Predictions of a model fitted to DFT for real and hypothetical materials (not calculations).

crystal; space group; functional; static dielectric constant κ
orthorhombic ReTeS; Fdd2, No. 43; ML-r2SCAN and r2SCAN+rVV10; 16
cubic ZrFeTe; F-43m, No. 216; ML-r²SCAN; 32
monoclinic Sr6Y2Co4O15; P2/c, No. 13; ML-r2SCAN+U and PBEsol+U; 21
cubic Rb2TlRhF6; Fm-3m, No. 225; ML-r²SCAN; 10
rhombohedral PbNi2SnO6; R3, No. 146; ML-r2SCAN+U and HSE06; 12
triclinic Ba2CaAgHf3TaO12; P1, No. 1; ML-r²SCAN; 51
Fe3(PO4)2·8H2O; C2/m; ML-r2SCAN+U and HSE06; 7
triclinic K5Sc2AlSi4O15; P1, No. 1; ML-r²SCAN; 9